Crystal & Space group & System & Functional & Remark & Result \\
\hline
hexagonal As7 Gd4 Na3 & P6$_{3}$mc, No. 186 & (0001) face & ML-DFT-r2SCAN & - & WF 2.11 eV \\
ZnSe0.875Te0.125/Ge on GaAs(001) & - & - & ML-HSE06 with spin–orbit coupling & this method failed a lab check & E$_{c}$(second layer) - E$_{c}$(first layer) -0.10 eV \\
Ga2Ti2Co2Al5 & P2/m & - & ML-DFT-r2SCAN & - & G 84 GPa \\
amorphous Mg49Hf31B20 oxynitride with 16% N & - & - & ML-r²SCAN with HSE06's shift & a learned potential made the glass; this method failed a lab check & predicted E$_{g}$ (Tauc) 4.61 eV \\
Cd$_{0.0625}$Mg$_{0.9375}$S/AlAs$_{0.6875}$P$_{0.3125}$ interface on GaAs(001) & - & - & ML-HSE06 with spin–orbit coupling & this method failed a lab check & E$_{v}$(first layer) - E$_{v}$(second layer) -1.99 eV \\
tetragonal Ba3 O5 Sc2 Te1 & P4/mmm, No. 123 & - & ML-G0W0 with spin-orbit coupling & - & predicted band-gap energy 3.40 eV \\
hexagonal Ag2 F6 Hf1 & P-62m, No. 189 & Al substitutional on Hf, at the allowed chemical potentials that minimize its formation energy & ML-r²SCAN with HSE06 band edges & further charges may be stable & energy of defect formation with the Fermi level at the gap centre 0.90 eV \\
InTaO$_{4}$(010) (wolframite structure) covered by NiAl(110) & - & - & ML-r²SCAN+rVV10 with HSE06 band edges & - & Schottky barrier to the conduction band 1.46 eV \\
NiMoO4 & P-1 & - & ML-PBEsol+U & - & static k value 11.2 \\
monoclinic Pb5 Se6 Sn1 & C2/m, No. 12 & - & ML-HSE06+D3 & - & predicted band-gap energy 0.41 eV \\
hexagonal Cs1 Gd1 In1 S3 & P6$_{3}$/mmc, No. 194 & - & ML-r²SCAN+rVV10 & - & incompressibility 36.0 GPa \\
orthorhombic Mn1 O5 Ta1 & Pnma, No. 62 & (010) face, from the bulk band edges & ML-DFT-HSE06 & - & ionization potential (IP) 8.99 eV \\
Co$_{2}$B/AlN(0001) interface & - & - & ML-r²SCAN with HSE06 band edges & this method failed a lab check & Schottky barrier to the conduction band 2.82 eV \\
rhombohedral La3 Rh7 Sc2 & R-3m, No. 166 & (0001) face & ML-DFT-r2SCAN & - & WF 2.56 eV \\
Mg$_{2}$GeO$_{4}$(111) [Fd-3m] with an Y$_{2}$C(0001) [R-3m] overlayer & - & - & ML-r²SCAN+rVV10 with HSE06 band edges & this method failed a lab check & Schottky barrier to the conduction band 0.74 eV \\
Sc3In on ZnTe(001) & - & - & ML-r²SCAN with HSE06 band edges & this method failed a lab check & Schottky barrier to the conduction band 0.87 eV \\
glassy germanium titanium silicon oxide (Ti/(Ge+Ti+Si) = 0.24, Si/(Ge+Ti+Si) = 0.11) & - & - & ML-r²SCAN+rVV10 & a learned potential made the glass & mass density ρ$_{m}$ 3.47 g/cm^3 \\
UCrPd4 & Pbam & Pd and Cr on each other's sites, charge: 0 & ML-DFT-r2SCAN & - & site-exchange energy for two neighboring atoms 0.36 eV \\
PtBi on Ga2AsSb(001) & - & - & ML-r²SCAN with HSE06 band edges & this method failed a lab check & Schottky barrier to the conduction band 0.22 eV \\
orthorhombic Fe10 La1 Zr1 & Pmmm, No. 47 & - & ML-DFT-r2SCAN & - & electron-phonon resistivity at 300 K 29.4 uOhm cm \\
film of Xe(110) [Fm-3m] on PdCu$_{3}$(110) [Pm-3m] & - & - & ML-r²SCAN+rVV10 & this method failed a lab check & work of separation (WoS) 0.39 J/m^2 \\
PbTiO$_{3}$/AgSbO$_{3}$ interface on LaAl$_{0.5}$Ga$_{0.5}$O$_{3}$(001) & - & - & an ML model of a dielectric-dependent hybrid with spin–orbit coupling & this method failed a lab check & E$_{c}$(second layer) - E$_{c}$(first layer) -1.85 eV \\
trigonal As4 Ca3 Ru2 Sr1 & P-3m1, No. 164 & - & ML-DFT-r2SCAN & - & incompressibility 64 GPa \\
tetragonal Al5 Sc4 Ti1 & P4/mmm, No. 123 & - & ML-DFT-r2SCAN & - & incompressibility 86 GPa \\